Surrogate-model predictions

1. CuAl2-type Ni2B (101) covered by Pd (001): surrogate r²SCAN+rVV10 (remark: this method has passed no lab check, and failed one on pairs that react) work of separation 3.94 J/m²